Estimated by a model fitted to DFT

* Fm-3m Cu(100) on F-43m ErAuSn(110): ML-estimated r²SCAN+rVV10 (remark: this method failed a lab check: work of separation) interface separation energy 2.55 J/m^2
* cubic Na(100) grown on monoclinic Ga$_2$O$_3$(100): ML-estimated r²SCAN+rVV10 (remark: this method failed a lab check: work of separation) interface separation energy 0.72 J/m^2
* tetragonal Pa(110) grown on orthorhombic LaOS(110): ML-estimated r²SCAN+rVV10 (remark: this method failed a lab check: work of separation) interface separation energy 3.32 J/m^2
* cubic FeSi(100) grown on cubic ZnTe(110): ML-estimated r²SCAN+rVV10 interface separation energy 1.27 J/m^2
* R-3m PtCoO2(0001) on I4/mcm Ni2B(101): ML-estimated r²SCAN+rVV10 interface separation energy 5.47 J/m^2
* orthorhombic Hf$_3$AlN(001) grown on rhombohedral Zr$_3$O(11$\bar{2}$3): ML-estimated r²SCAN+rVV10 interface separation energy 4.05 J/m^2
* cubic Au(110) grown on tetragonal AgGaS$_2$(101): ML-estimated r²SCAN+rVV10 (remark: this method failed a lab check: work of separation) interface separation energy 1.19 J/m^2
* Au(001) coating on TiC(110): ML-estimated r²SCAN+rVV10 (remark: this method has passed no lab check, and failed one on pairs that react) work of interfacial separation per unit area 2.86 J/m^2
* hexagonal LaSeF(0001) grown on rhombohedral ZnGeO$_3$(0001): ML-estimated r²SCAN+rVV10 interface separation energy 1.08 J/m^2
* Fd-3m PrMg2(111) on Fd-3m LaPt2(111): ML-estimated r²SCAN+rVV10 interface separation energy 2.45 J/m^2
* tetragonal Ta$_2$Ni(101) grown on hexagonal Ti(10$\bar{1}$0): ML-estimated r²SCAN+rVV10 interface separation energy 4.73 J/m^2
* cubic V$_3$Ge(100) grown on tetragonal WSi$_2$(001): ML-estimated r²SCAN+rVV10 interface separation energy 4.36 J/m^2